A fitted model's guesses for known or invented materials (not simulated directly).

| Compound | Theory | Remark | Density [g/cm³] |
|---|---|---|---|
| Y0.49Si0.36Sn0.15O1.755 glass | ML-r2SCAN+rVV10 | a learned potential made the glass | 4.51 |